All results below come from a machine-learned surrogate that estimates what the named method would give; none is a calculation or measurement. Some random noise has been added.

Entry for substitutional Fe with Be substituting for Si as its nearest neighbour in silicon: surrogate HSE06 binding energy (neutral pair relative to its separate neutral parts, positive if bound) = 0.43 eV.
The surrogate HSE06 prediction for the binding energy (energy released when two neutral defects form a neutral pair) of Al at an interstitial site and a single B atom replacing Ge side by side in germanium is about 1.5 eV.
Method: surrogate r2SCAN; property: energy of segregation (dopant at the optimal interface site minus dopant in the semiconductor); structure: interstitial Mn located at the Ge(110)/CoSi2 (fluorite type) boundary (remark: an idealized interface); value: -4.2 eV.
Surrogate HSE06 predicts the pairwise binding energy for the Ag interstitial next to Sc on the Zn sublattice in zinc-blende ZnTe (remark: all defects neutral) to be 0.6 eV.
For litharge-type SnO containing a single Sn vacancy and Si on the O sublattice as nearest neighbours, the surrogate HSE06 binding energy (energy released when two neutral defects form a neutral pair) is about 2.45 eV.
Next is a layer of Os(0001) on a substrate of Nb2O5(110) (B-type pentoxide structure) with a sheet density of 1.4e15 O atoms per cm² sandwiched between them (remark: not checked against measurements), where surrogate r2SCAN puts the work of separation (relaxed separated slabs minus the joined interface, per unit area, with the impurity on its preferred side) at 0.24 J/m².
At the surrogate HSE06 level, the complex binding energy (sum of the two neutral formation energies minus that of the neutral pair) for substitutional Fe on the Si site paired with one Sb atom in place of a host Si atom at nearest-neighbour distance in Si (Fd-3m) is about 1.78 eV.
The surrogate HSE06 neutral-interstitial binding energy for the vacancy-dopant cluster As3V in Ge (Fd-3m) after capturing Ag at an interstitial site is about 3.03 eV.
For the 1NN complex of the Mo_i defect with the Pt_Ge substitutional defect in Ge, the surrogate HSE06 binding energy (neutral pair relative to its separate neutral parts, positive if bound) is about 1.7 eV.
Surrogate r2SCAN predicts the interface segregation energy (lowest-energy interface site minus semiconductor bulk site) for C occupying one Si site at the interface of ScZn12 on Si(111) (remark: an idealized interface) to be -0.54 eV.
[surrogate r2SCAN+rVV10] The work of separation after relaxation for the Ir(111)/RuO2(110) (rutile structure) junction incorporating Ti impurities at 7.7e14 cm⁻² (remark: this method has passed no lab check, and failed one on pairs that react) is 3.5 J/m².
Evaluating the pairwise binding energy for interstitial Al in the first coordination shell of an interstitial Ti atom in zinc-blende ZnSe (remark: all defects neutral) with surrogate HSE06 gives 1.3 eV.
Entry for a pair of adjacent defects in litharge-type SnO comprising a single Sb atom replacing O and a single Sb atom replacing O: surrogate HSE06 pair binding strength (energy by which the neutral pair lies below its separate neutral constituents) = about 1.1 eV.
